Predictions of a model fitted to DFT.

[ML-r²SCAN] Ta₃VIn₄ (P2/m, No. 10): interband ε2 (0.75 eV) = 40.6
[ML-r²SCAN] Co2Si3 (C2/c): universal anisotropy index = 0.57
[ML-r²SCAN] YTh₃₁V₃Fe₆Pd₉ (P-3m1, No. 164): cohesive energy = 5.56 eV/atom
[ML-r2SCAN shifted to the HSE06 gap] K₉MgIn₃F₂₀ (P2₁, No. 4): onset of direct absorption at 1 per μm = 7.55 eV